Estimates for ideal, clean interfaces

Task: estimate the estimated r2SCAN+rVV10 result for HfB$_{2}$(11$\bar{2}$0) deposited on TiO$_{2}$(101) [P4$_{2}$/mnm] (remark: this method failed a lab check: work of separation).
Answer: work per unit area to separate the interface into two free surfaces 2.2 J/m²

Task: estimate the estimated r2SCAN+rVV10 result for cubic PbTiO$_{3}$(100) deposited on AlP(100).
Answer: work per unit area to separate the interface into two free surfaces 1.97 J/m²

Q: What does estimated r2SCAN+rVV10 give for Al(111) deposited on CuGaS$_{2}$(101) (remark: this method failed a lab check: work of separation)?
A: The work per unit area to separate the interface into two free surfaces is 0.94 J/m².

Q: What does estimated r2SCAN+rVV10 give for Sr$_{2}$Nb$_{5}$O$_{9}$(001) deposited on Ru$_{5}$Si$_{3}$(010)?
A: The work per unit area to separate the interface into two free surfaces is 1.98 J/m².

Q: What does estimated r2SCAN+rVV10 give for Ir$_{2}$P(110) deposited on CuInSe$_{2}$(110) (remark: this method failed a lab check: work of separation)?
A: The work per unit area to separate the interface into two free surfaces is 1.81 J/m².

Task: estimate the estimated r2SCAN+rVV10 result for SrGa$_{4}$(103) deposited on HoTe(100).
Answer: work per unit area to separate the interface into two free surfaces 1.17 J/m²

Q: What does estimated r2SCAN+rVV10 give for RbYS$_{2}$(0001) deposited on PbBr$_{2}$(001)?
A: The work per unit area to separate the interface into two free surfaces is 0.21 J/m².

Q: What does estimated r2SCAN+rVV10 give for Fm-3m Pb(111) on P63/mmc Ti2AlN(10-10)?
A: The work per unit area to separate the interface into two free surfaces is 1.4 J/m².

Q: What does estimated r2SCAN+rVV10 give for the rock salt-structured NaCl(110)–Ag(111) interface (remark: this method failed a lab check: a work of adhesion's change between two substrates)?
A: The reversible work per unit area to separate the interface into two free surfaces is 0.47 J/m².

Task: estimate the estimated r2SCAN+rVV10 result for Cmcm ScSi(111) on Fm-3m Au(110).
Answer: work per unit area to separate the interface into two free surfaces 2.54 J/m²

Q: What does estimated r2SCAN+rVV10 give for WN(10$\bar{1}$2) deposited on BaAg$_{5}$(0001)?
A: The work per unit area to separate the interface into two free surfaces is 2.46 J/m².

Task: estimate the estimated r2SCAN+rVV10 result for ZrIr$_{3}$(111) deposited on HfB$_{2}$(0001).
Answer: work per unit area to separate the interface into two free surfaces 5.91 J/m²

Q: What does estimated r2SCAN+rVV10 give for TiB(001) deposited on RuO$_{2}$(110)?
A: The work per unit area to separate the interface into two free surfaces is 6.36 J/m².

Task: estimate the estimated r2SCAN+rVV10 result for Zr$_{2}$Si(101) deposited on Hf(10$\bar{1}$0).
Answer: work per unit area to separate the interface into two free surfaces 3.47 J/m²

Q: What does estimated r2SCAN+rVV10 give for Fm-3m ThGe(100) on P3121 BaZnO2(01-12) (remark: this method failed a lab check: work of separation)?
A: The work per unit area to separate the interface into two free surfaces is 1.95 J/m².

Task: estimate the estimated r2SCAN+rVV10 result for Cr(110) deposited on MoC(10$\bar{1}$0).
Answer: work per unit area to separate the interface into two free surfaces 5.82 J/m²

Task: estimate the estimated r2SCAN+rVV10 result for Yb(111) deposited on Ni$_{2}$B(101).
Answer: work per unit area to separate the interface into two free surfaces 3.4 J/m²

Q: What does estimated r2SCAN+rVV10 give for Cu$_{2}$S(100) deposited on cubic GaN(110)?
A: The work per unit area to separate the interface into two free surfaces is 0.66 J/m².

Q: What does estimated r2SCAN+rVV10 give for InF$_{3}$(01$\bar{1}$2) deposited on ThO$_{2}$(110)?
A: The work per unit area to separate the interface into two free surfaces is 0.85 J/m².

Q: What does estimated r2SCAN+rVV10 give for Ti$_{2}$O$_{3}$(01$\bar{1}$2) deposited on ZnO(11$\bar{2}$0) (remark: this method failed a lab check: work of separation)?
A: The work per unit area to separate the interface into two free surfaces is 2.5 J/m².

Task: estimate the estimated r2SCAN+rVV10 result for R-3c LaCuO3(01-12) on Pnma MoO3(100) (remark: this method failed a lab check: work of separation).
Answer: work per unit area to separate the interface into two free surfaces 1 J/m²

Q: What does estimated r2SCAN+rVV10 give for I4/m Zr5Te4(100) on I4/mmm WSi2(110)?
A: The work per unit area to separate the interface into two free surfaces is 1.23 J/m².

Task: estimate the estimated r2SCAN+rVV10 result for Im-3m K(100) on I4/mcm Zr2Si(101).
Answer: work per unit area to separate the interface into two free surfaces 0.79 J/m²

Q: What does estimated r2SCAN+rVV10 give for P-4m2 AlGaAs2(100) [zincblende (110)] on P4/nmm LaSF(001)?
A: The work per unit area to separate the interface into two free surfaces is 0.5 J/m².

Task: estimate the estimated r2SCAN+rVV10 result for MnAs(10$\bar{1}$1) deposited on TmMg(110).
Answer: work per unit area to separate the interface into two free surfaces 2.55 J/m²

Task: estimate the estimated r2SCAN+rVV10 result for P3121 GaPO4(10-10) on P63mc AlN(11-20).
Answer: work per unit area to separate the interface into two free surfaces 1.45 J/m²

Q: What does estimated r2SCAN+rVV10 give for Nb$_{3}$Se$_{4}$(10$\bar{1}$0) deposited on GaAs(110) (remark: this method failed a lab check: work of separation)?
A: The work per unit area to separate the interface into two free surfaces is 1 J/m².

Task: estimate the estimated r2SCAN+rVV10 result for NiSi$_{2}$(111) deposited on Hf$_{5}$Si$_{3}$(0001).
Answer: work per unit area to separate the interface into two free surfaces 3.33 J/m²

Task: estimate the estimated r2SCAN+rVV10 result for PtSn$_{2}$(110) deposited on Ga$_{2}$AsP(100) [zincblende (110)] (remark: this method failed a lab check: work of separation).
Answer: work per unit area to separate the interface into two free surfaces 0.86 J/m²

Q: What does estimated r2SCAN+rVV10 give for Ti$_{2}$C(110) deposited on MgO(100) (remark: this method failed a lab check: work of separation)?
A: The work per unit area to separate the interface into two free surfaces is 1.46 J/m².

Q: What does estimated r2SCAN+rVV10 give for Co$_{2}$MnAl(110) deposited on SrHg(100)?
A: The work per unit area to separate the interface into two free surfaces is 2.18 J/m².

Task: estimate the estimated r2SCAN+rVV10 result for TaS$_{2}$(0001) deposited on LaLuO$_{3}$(001) (remark: this method failed a lab check: work of separation).
Answer: work per unit area to separate the interface into two free surfaces 0.82 J/m²